# Values estimated by a neural network for possibly hypothetical materials

Within ML-r2SCAN, LaTaVBiO8 [C2/c] is found to have an isotopically pure average lattice thermal conductivity at 300 K (r2SCAN, BTE) of 1.36 W/(m·K).
a-Si0.76La0.24O1.536N0.229 was studied in ML-r2SCAN+rVV10 (remark: a learned potential made the glass), where its density equals 3.57 g/cm^3.
S on F's site in Cs2NaScF6 [Fm-3m] was studied in ML-HSE06 (remark: further charges may be stable), where its transition level ε(0/-1) measured from the VBM equals 5.15 eV.
a Be(0001)/ZnZrAs2(110) (I-42d) stack, coincidence cell 2 was studied in ML-r2SCAN+rVV10 (remark: this method failed a lab check), where its W_sep equals 1.49 J/m2.